Task: estimate the ML-r²SCAN result for Sc3HgGa [Cmcm].
Answer: estimated band gap 0.00 eV

Task: estimate the ML-r²SCAN result for InPaO4 [P2_1] (for T = 300 K).
Answer: isotopically pure lattice thermal conductivity 4.4 W/(m K)

Task: estimate the ML-r²SCAN result for S in Cu at 400 K.
Answer: free energy of segregation to grain boundaries -1.04 eV

Task: estimate the ML-r2SCAN+rVV10 result for monolayer SnSe2 on TiC(100).
Answer: unrelaxed work of separation 0.62 J/m²

Task: estimate the ML-r²SCAN result for La2Pd4InP3 [P-4m2].
Answer: shear modulus 41.2 GPa

Task: estimate the ML model of a dielectric-dependent hybrid with spin–orbit coupling result for the β-(In0.25Ga0.75)2O3–β-Al1.25In0.5Ga0.25O3 heterointerface on β-Al0.25In0.25Ga1.5O3(−201) (remark: this method failed a lab check).
Answer: hole barrier from the first layer into the second 0.25 eV

Q: What does ML-r2SCAN+U and HSE06 give for sodium antimonate (NaSbO3) [I4_1]?
A: The static dielectric constant is 7.5.

Q: What does ML-r2SCAN+rVV10 give for rhombohedral KPrO2(10-14) with a rhombohedral Y2C(0001) overlayer (remark: this method failed a lab check)?
A: The work of separation is 0.88 J/m².

Task: estimate the ML-r2SCAN+rVV10 result for Nb(110)/ML MoSSe (Se side down).
Answer: unrelaxed work of separation 1.68 J/m²

Task: estimate the ML-r²SCAN result for AlN(0001) covered by Au3In.
Answer: interface energy 1.57 J/m²

Q: What does ML-HSE give for the (102) surface of LaTcO5 [P4/nmm] (from the bulk band edges)?
A: The ionization energy is 8.09 eV.

Q: What does ML-r²SCAN give for Ca2Sc4O7 [P-1]?
A: The shear modulus is 92 GPa.

Task: estimate the ML-r2SCANh result for TiNbVO6 [Immm].
Answer: static dielectric constant 79

Task: estimate the ML-r²SCAN result for SiO2/HfO2 (amorphous, oxide dipole layer with Be/Mg = 50/50, Be + Mg dose: 10.9×10¹⁴ atoms/cm²) (remark: a learned potential made the glass; this method failed a lab check; the HfO2 is largely crystalline).
Answer: threshold shift -0.148 V

Q: What does ML-r²SCAN give for Ce3CuGeS7 [P6_3] (for T = 300 K)?
A: The isotopically pure lattice thermal conductivity is 2.23 W/(m K).

Q: What does ML-r²SCAN give for Se in Ag at 900 K?
A: The free energy of segregation to grain boundaries is -0.30 eV.